Estimated by a model fitted to DFT

With ML-HSE06, we obtain for K on Hf's site next to interstitial Na in monoclinic HfO2 (P21/c) (remark: shallow levels aren't counted) a charge-state transition level (+1/+2) under the CBM of 4.97 eV.
With ML-HSE06, we obtain for the Sr-Re pair (Sr_Si–Re_Si) in beta-Si3N4 (P6_3/m, no. 176) (remark: shallow levels aren't counted) a charge-state transition level (0/+1) under the CBM of 4.58 eV.
With ML-estimated HSE06, we obtain for Hf on Ca's site next to interstitial Cu in CaF2 (Fm-3m) (remark: shallow levels aren't counted) a charge-state transition level (−2/−1) under the CBM of 0.05 eV.
Calculations on the Be-B pair (Be_i–B_Si) in 4H-SiC (P6_3mc, no. 186) with ML-predicted HSE06 (remark: shallow levels aren't counted) yield a charge-state transition level (−1/+1) under the CBM of 0.38 eV.
Calculations on the Zr-P pair (Zr_Cu–P_O) in Cu2O (Pn-3m, no. 224) with ML-predicted HSE06 (remark: shallow levels aren't counted) yield a charge-state transition level (0/+1) under the CBM of 1.74 eV.
Calculations on the Si-Cu pair (Si_Sn–Cu_Sn) in alpha-SnO with estimated HSE06 (remark: shallow levels aren't counted) yield a charge-state transition level (0/+1) under the CBM of 0.47 eV.
With ML-estimated HSE06, we obtain for the Sc-B pair (Sc_Ce–B_Ce) in ceria (CeO2) (remark: shallow levels aren't counted) a charge-state transition level (−2/0) under the CBM of 2.29 eV.
With surrogate HSE06, we obtain for the Te-C pair (Te_Ge–C_Ge) in Ge (remark: shallow levels aren't counted) a charge-state transition level (+1/+2) under the CBM of 0.38 eV.
With surrogate HSE06, we obtain for the W-Sb pair (W_Zr–Sb_Hf) in ordered Hf0.5Zr0.5O2 (Pc, no. 7) (an ordered alloy) (remark: shallow levels aren't counted) a charge-state transition level (−2/−1) under the CBM of 0.69 eV.
With surrogate HSE06, we obtain for the O-N pair (O_i–N_S) in 2H-MoS2 (remark: shallow levels aren't counted) a charge-state transition level (−1/0) under the CBM of 1.09 eV.
With surrogate HSE06, we obtain for interstitial Cl next to interstitial H in zinc-blende InP (F-43m) (remark: shallow levels aren't counted) a charge-state transition level (0/+2) under the CBM of 0.95 eV.
With ML-estimated HSE06, we obtain for the Ga-Te pair (Ga_i–Te_O) in beta-Ga2O3 (remark: shallow levels aren't counted) a charge-state transition level (+5/+7) under the CBM of 3.97 eV.
Calculations on the C-Sn pair (C_i–Sn_B) in hexagonal BN with ML-predicted HSE06 (remark: shallow levels aren't counted) yield a charge-state transition level (+1/+2) under the CBM of 5.09 eV.
Calculations on the N-Cl pair (N_i–Cl_i) in ZnO with ML-predicted HSE06 (remark: shallow levels aren't counted) yield a charge-state transition level (+1/+2) under the CBM of 1.97 eV.
With ML-predicted HSE06, we obtain for the N-Cd pair (N_i–Cd_Ga) in GaAs (remark: shallow levels aren't counted) a charge-state transition level (−2/−1) under the CBM of 0.16 eV.
With ML-predicted HSE06, we obtain for a vacancy of Mg next to a vacancy of O in MgO (Fm-3m) (remark: shallow levels aren't counted) a charge-state transition level (−1/0) under the CBM of 2.75 eV.